Learned estimates of DFT results for materials that may not exist.

At the ML-r²SCAN+rVV10 level, the Bi (0001)–monolayer h-BN interface shows a Wad (unrelaxed) of 0.23 J/m².
At the ML-r²SCAN+rVV10 level, monolayer ZrS3 on NbN(100) shows a Wad (unrelaxed) of 2.65 J/m².
At the ML-r²SCAN+rVV10 level, the Cu (111)–monolayer WS₂ interface shows a Wad (unrelaxed) of 0.83 J/m².
According to ML-r²SCAN+rVV10, the Ru (0001)–monolayer SnSe₂ interface has a Wad (unrelaxed) of 5.22 J/m².
According to ML-r²SCAN+rVV10, the Ir (110)–monolayer MoSi₂N₄ interface has a Wad (unrelaxed) of 0.77 J/m².
According to ML-r²SCAN+rVV10, the IrO₂ (110)–monolayer PtS₂ interface has a Wad (unrelaxed) of 0.52 J/m².
According to ML-r²SCAN+rVV10, monolayer h-BN on Sc(0001) has a Wad (unrelaxed) of 1.52 J/m².
According to ML-r²SCAN+rVV10, monolayer MoSe2 on CuZn(110) has a Wad (unrelaxed) of 0.67 J/m².
According to ML-r²SCAN+rVV10, the VN (100)–monolayer GaS interface has a Wad (unrelaxed) of 0.49 J/m².
At the ML-r²SCAN+rVV10 level, the TaSe₂–monolayer ZrSe₂ interface shows a Wad (unrelaxed) of 0.26 J/m².
At the ML-r²SCAN+rVV10 level, the Ir (110)–monolayer ZrSe₂ interface shows a Wad (unrelaxed) of 1.85 J/m².
According to ML-r²SCAN+rVV10, the Sc (101̄0)–monolayer α-In₂Se₃ (octahedral In down) interface has a Wad (unrelaxed) of 6.60 J/m².